Approximate values: calculated results with some random noise added.

[approximate DFT-HSE06] The segregation energy relative to bulk germanium for B_Ge at the GaAs/Ge(110) heterointerface (impurity sheet density 1.46×10¹⁴ cm⁻²) is about 0.0 eV.
Method: approximate DFT-r2SCAN; property: E(solute at interface) − E(solute in bulk Si0.5Ge0.5); structure: the Si0.5Ge0.5/Ge(001) heterojunction with an interfacial Ge or Si atom replaced by In (impurity sheet density 1.55×10¹⁴ cm⁻²) (remark: the alloy is an ordered stand-in); value: about -0.2 eV.
Note on interstitial Li at the Si0.75Ge0.25/Si(110) interface (impurity sheet density 0.6×10¹⁴ cm⁻²) (remark: the alloy is an ordered stand-in): E(solute at interface) − E(solute in bulk Si0.75Ge0.25) with approximate DFT-r2SCAN is 0.01 eV.
For a system consisting of the Si0.5Ge0.5/Ge(001) heterojunction with an interfacial Ge or Si atom replaced by N (impurity sheet density 1.55×10¹⁴ cm⁻²) (remark: another sort of site lies lower; the alloy is an ordered stand-in), the approximate DFT-r2SCAN segregation energy relative to bulk germanium is -0.45 eV.
Evaluating the E(solute at interface) − E(solute in bulk Al0.25Ga0.75As) for the copper interstitial at the interface between Al0.25Ga0.75As and the GaAs(001) substrate (impurity sheet density 1.56×10¹⁴ cm⁻²) with approximate DFT-r2SCAN gives -0.02 eV.
With approximate DFT-HSE06, the E(solute at interface) − E(solute in bulk Si0.75Ge0.25) for C in place of Ge or Si at the interface of Si0.75Ge0.25 on Si(110) (1.19×10¹⁴ per cm²) (remark: the alloy is an ordered stand-in) is -0.05 eV.
The approximate DFT-HSE06 functional places the segregation energy relative to bulk silicon for the Cl interstitial at the interface between the Si layer and the underlying Si0.75Ge0.25(001) (impurity sheet density 1.66×10¹⁴ cm⁻²) (remark: the alloy is an ordered stand-in) at -0.03 eV.
At the approximate DFT-r2SCAN level, the segregation energy relative to bulk germanium for C in place of Ge or Si at the interface of Ge on Si(110) (1.59×10¹⁴ per cm²) is about -0.3 eV.
Approximate DFT-HSE06 | B in place of Ge at the interface of GaAs on Ge(001) (1.55×10¹⁴ per cm²) | segregation energy relative to bulk germanium | -0.09 eV
What does approximate DFT-HSE06 give for the E(solute at interface) − E(solute in bulk GaN) of As_N at the AlN/GaN(0001) interface (impurity sheet density 2.85×10¹⁴ cm⁻²)? -0.01 eV.
What does approximate DFT-r2SCAN give for the segregation energy relative to bulk silicon of Si0.5Ge0.5 on (110) Si with In substitution for either Ge or Si at the interface (impurity sheet density 1.19×10¹⁴ cm⁻²) (remark: the alloy is an ordered stand-in)? about -0.25 eV.
The E(solute at interface) − E(solute in bulk GaAs) for the copper interstitial at the interface between In0.25Ga0.75As and the GaAs(001) substrate (impurity sheet density 0.78×10¹⁴ cm⁻²), according to approximate DFT-r2SCAN, is -0.12 eV.
Estimated E(solute at interface) − E(solute in bulk In0.5Al0.5P) for Cd substituting for Al, Ga or In at the In0.5Al0.5P/In0.5Ga0.5P(001) interface (impurity sheet density 1.55×10¹⁴ cm⁻²) (approximate DFT-r2SCAN): about -0.13 eV.
